monolayer MoS2 on Ta(110) by ML-r2SCAN+rVV10 with HSE06 band edges (remark: this method failed a lab check) => n-type barrier height 0.9 eV
monolayer SnO on TiTe2 by ML-r2SCAN+rVV10 with HSE06 band edges (remark: this method failed a lab check) => n-type barrier height 2.7 eV
tantalum nitride (100)/1L-InSe contact by ML-r2SCAN+rVV10 with HSE06 band edges (remark: this method failed a lab check) => n-type barrier height 0.6 eV
ruthenium (10-11)/1L-WSe2 contact by ML-r2SCAN+rVV10 with HSE06 band edges (remark: this method failed a lab check) => n-type barrier height 0.9 eV